a ZnTe0.8125S0.1875/InP heterostructure, strained to InAs (001) was studied in ML-HSE06 with spin–orbit coupling (remark: this method failed a lab check), where its valence-band offset (ZnS0.1875Te0.8125 minus InP) equals 0.17 eV.